Estimates, from a fitted model

compound | ML-estimated elastic stiffness constant C12 [gigapascals]
F | 3.6
Fm-3m MgZrF6 | 20
Fm-3m NaBr0.4Cl0.6 | 13
K2NaAg2Cl5 | 20
Ti2Co2C3 | 150
Pr4Ga6O15 | 110
Y0.77Zr0.23 | 33
Cr0.28Fe0.72 | 100
AsO | 14
MnFe3Nb2O9 | 130
RbSr3I7 | 10
MgRh2Sb | 120
BaCa2CeAl4O11 | 80
Be2CO4 | 67
Ti0.14V0.86 (No. 229) | 120
NdY2Fe10 | 71
RbZn2Cl5 | 11
LaIn | 44
Ca5Tb6Mn6Cd4Si5 | 32
TlCrF6 | 6.3
Cs2.55Rb0.45ScF6 | 16
SrEuI4 | 9
NaBr0.97Cl0.03O3 | 17
Cr2Ni7Ag | 130
Ag3SbI6 | 15
Hf0.8V0.2 | 75
VN0.3O0.7 | 120
Sr2Zr2Ge3 | 36
K9GaAs3P | 13
ordered Cs0.5Rb0.5Br | 7.4
Pd0.8Au0.2 | 170